These calculated values have been blurred a little, so none is exact

We ran approximate HSE06 on the Zn–Cu complex (Zn(Ga)–Cu(Ga)) in GaAs and found that its (2−/3−) charge transition level above the VBM is 1.19 eV.
We ran approximate HSE06 on the Y–Sc complex (Y(Zr)–Sc(Zr)) in m-ZrO2 (remark: the host may rearrange around Sc_Zr–Y_Zr(0)) and found that its E_bind for (Sc(Zr)-Y(Zr))^× formed from Sc(Zr)^× + Y(Zr)^× (energy released on pairing) is 1.5 eV.
We ran approximate r2SCAN on diffusion of interstitial He in GaP (neutral charge state) and found that its ΔE_m for 3D migration is 0.95 eV.
We ran approximate HSE06 on Mn on Ga's site next to Sc on Ga's site in wurtzite GaN (space group P63mc) and found that its E_bind for (Mn(Ga)-Sc(Ga))′ formed from Mn(Ga)′ + Sc(Ga)^× (energy released on pairing) is -0.05 eV.
We ran approximate HSE06 on the H–F complex (H(i)–F(O)) in ZrSiO4 (space group I4_1/amd) and found that its E_bind for neutral pair from neutral constituents (energy released on pairing) is 3.24 eV.
We ran approximate HSE06 on the N–H complex (N(i)–H(i)) in AlN (remark: H_i–N_i(-4) may not be converged) and found that its (2−/4−) charge transition level below the CBM is -0.11 eV.
When the Te–vacancy pair (V(Si)–Te(Si)) in Si is calculated with approximate HSE06 (remark: at or just beyond a band edge in HSE06), the (2+/+) charge transition level above the VBM is -0.09 eV.
When S on O's site next to interstitial Cu in alpha-quartz SiO2 (space group P3221) is calculated with approximate HSE06, the E_bind for neutral pair from neutral constituents (energy released on pairing) is 0.67 eV.
When Si on Hf's site next to Si on Hf's site in HfZrO4 (space group Pc) (an ordered alloy) is calculated with approximate HSE06, the (+/0) charge transition level above the VBM is 1.42 eV.
We ran approximate HSE06 on Cu migration by the interstitial mechanism in C (space group Fd-3m) (diamond-cubic, charge 0, unpaired electrons: 1) and found that its ΔE_m for 3D migration is 0.07 eV.
We ran approximate HSE06 on Si on Hf's site next to interstitial O in monoclinic HfO2 (space group P21/c) and found that its E_bind for neutral pair from neutral constituents (energy released on pairing) is 0.65 eV.
When diffusion of interstitial Co in rutile SnO2 (space group P4_2/mnm) (3+ charge state) is calculated with approximate r2SCAN (remark: At the highest saddle the closed shell isn't the lowest electronic state; If the spin changes on the way, to 2 unpaired electrons, the barrier in r2SCAN could be as low as 1.11 eV; If the spin changes on the way, to 2 unpaired electrons, the barrier in HSE06 could be as low as 0.92 eV; If the spin changes on the way, to 4 unpaired electrons, the barrier in r2SCAN in the smaller cell could be as low as 1.18 eV), the migration barrier E_m in the [0 0 1] direction is 2.27 eV.